formula & symmetry & system & functional & frequency below which phonons contribute 50% of κ$_{L}$ [cm⁻¹] \\
\hline
Cs$_{2}$NaInSb$_{2}$ & Ibam & calculated at 300 K & ML-r2SCAN+rVV10 & 26.0 \\
MgSe$_{2}$ & P2$_{1}$/m & calculated at 300 K & ML-DFT (r2SCAN) & 51.5 \\
InBiAlSb$_{3}$ & Imm2 & calculated at 300 K & ML-r2SCAN+rVV10 & 29.2 \\
Cd8CuP5Cl2 & I-4 & at 300 K & ML-DFT (r2SCAN) & 26.8 \\
SrZn$_{2}$Al$_{2}$N$_{4}$ & Cm & calculated at 300 K & ML-DFT (r2SCAN) & 68.6 \\
Na$_{2}$AgAuCl$_{6}$ & P-4m2 & calculated at 300 K & ML-r2SCAN+rVV10 & 26.0 \\
PdV$_{2}$F$_{12}$ & P2$_{1}$ & calculated at 300 K & ML-r2SCAN+U & 40.2 \\
NaBeF$_{3}$ & Cmcm & calculated at 300 K & ML-DFT (r2SCAN) & 88.2 \\
Mn5Zn5Te6Se4 & Pc & at 300 K & ML-DFT (r2SCAN) & 28.3 \\
Re6GaAs13 & P21212 & at 300 K & ML-DFT (r2SCAN) & 58.2 \\
Ba$_{3}$Fe$_{2}$(SeO$_{3}$)$_{6}$ & R-3c & calculated at 300 K & ML-r2SCAN+U & 36.4 \\
Y$_{2}$Be$_{3}$B$_{6}$O$_{15}$ & Cc & calculated at 300 K & ML-DFT (r2SCAN) & 77.7 \\
ordered Sr$_{1.5}$Ca$_{0.5}$ZnSbN & P1 & calculated at 300 K & ML-r2SCAN+rVV10 & 47.5 \\
AuAlS$_{2}$ & R-3m & calculated at 300 K & ML-DFT (r2SCAN) & 72.3 \\
ordered Mg$_{0.25}$Cd$_{0.25}$Zn$_{0.5}$As & P2$_{1}$ & calculated at 300 K & ML-DFT (r2SCAN) & 28.4 \\
CsSiBO$_{4}$ & Pna2$_{1}$ & calculated at 300 K & ML-DFT (r2SCAN) & 130 \\
MgZnNiPtS$_{4}$ & Pc & calculated at 300 K & ML-r2SCAN+rVV10 & 40.7 \\
ordered Bi$_{3}$Br$_{0.5}$Cl$_{0.5}$O$_{4}$ & Cm & calculated at 300 K & ML-DFT (r2SCAN) & 29.5 \\
BaTaVO$_{6}$ & P-31c & calculated at 300 K & ML-DFT (r2SCAN) & 53.9 \\
ZnNi$_{2}$O$_{4}$ & I4$_{1}$/amd & calculated at 300 K & ML-r2SCAN+U & 78.3 \\
Li$_{8}$Sc$_{2}$Ti$_{3}$O$_{13}$ & P2$_{1}$ & calculated at 300 K & ML-DFT (r2SCAN) & 72.4 \\
Ho$_{2}$SiS$_{5}$ & P2$_{1}$/c & calculated at 300 K & ML-r2SCAN+rVV10 & 35.4 \\
SrSe & F-43m & at 300 K & ML-r2SCAN+rVV10 & 46.1 \\
ZnSnO3 & P-1 & at 300 K & ML-r2SCAN+U & 54.1 \\
Na$_{2}$CaO$_{2}$ & Pna2$_{1}$ & calculated at 300 K & ML-DFT (r2SCAN) & 71.3 \\
Cs2RbPaS4 & P21/c & at 300 K & ML-r2SCAN+rVV10 & 26.5 \\
Rb$_{3}$Cr$_{2}$Cl$_{9}$ & P6$_{3}$/mmc & calculated at 300 K & ML-r2SCAN+U+rVV10 & 28.1 \\
PMnS$_{2}$H & C2/m & calculated at 300 K & ML-DFT (r2SCAN) & 52.0 \\
Li8OS3 & I4/mmm & at 300 K & ML-DFT (r2SCAN) & 100 \\
C$_{14}$H$_{15}$N$_{3}$ & P-1 & calculated at 300 K & ML-DFT (r2SCAN) & 49.1 \\
B2SeTe2 & Pm-3n & at 300 K & ML-r2SCAN+rVV10 & 49.3 \\
Ca$_{8}$P$_{5}$Br & P-42c & calculated at 300 K & ML-DFT (r2SCAN) & 57.5 \\